Formula	Symmetry	Functional	mh* (DOS) [m0]
PdSO4 (palladium(II) sulfate)	Cmmm	ML-r2SCAN	4.0
CoPbLiO4	Imma	ML-r2SCAN+U	6.5
ScTaP2O12S	Cc	ML-r2SCAN	5.6
ThTl2Li2Te4	C2/m	ML-r2SCAN	1.07
CoPb2RuO5	I4/mcm	ML-r2SCAN+U	3.49
UDy2S5	Pnma	ML-r2SCAN+rVV10	2.89
CeRbKF6	P1	ML-r2SCAN	20.5
Ho8Na9F33	P1	ML-r2SCAN	16.7
Np3MgLi4P8	R-3m	ML-r2SCAN	4.4
SnSrF4	I4_1/a	ML-r2SCAN+U	7.4
NbAc3O7	P-1	ML-r2SCAN	5.9
H2C2BrOF3	P1	ML-r2SCAN+rVV10	9.6
As10H12Cl2O11S2U	P-1	ML-r2SCAN+rVV10	5.3
SnMnBr4	Pmn2_1	ML-r2SCAN+U	2.34
Zn2MgW4O22Se4	P1	ML-r2SCAN+U	5.9
BaRb2F4	Pnma	ML-r2SCAN	15.2
Tc2Mn3La7Cl12F12	P-1	ML-r2SCAN+rVV10	9.9
Ca4LiNaSb2O2	P-1	ML-r2SCAN+rVV10	0.81
B4H14C11N4	P-6m2	ML-r2SCAN+rVV10	5.5
VBaF5	P-1	ML-r2SCAN+U	27.5
Sr4TaAlSe3S5	Fmm2	ML-r2SCAN+rVV10	1.88
Zr2Ni2GaSb	I-42d	ML-r2SCAN	4.7
Ge4NaO8	P1	ML-r2SCAN+U	7.9
CrLiNaO4	Fddd	ML-r2SCAN	7.7